orthorhombic CoErRhSb₂ (Immm) was studied in ML-r²SCAN, where its plasma frequency equals 2.86 eV.

gallium-silicon-arsenic-sulfur glass (11 at.% Ga, 8 at.% Si, 30 at.% As and 51 at.% S) was studied in ML-HSE (remark: a learned potential made the glass), where its estimated gap without tail states equals 2.39 eV.

Within ML-r2SCAN+rVV10, orthorhombic MoO₃ (100) on top of cubic SrF₂ (111) (remark: this method failed a lab check) is found to have a work of separation of 0.24 J/m².

The (001) surface of tetragonal MgMn₃ (I4/mmm) was studied in ML-r²SCAN, where its surface energy equals 1.36 J/m².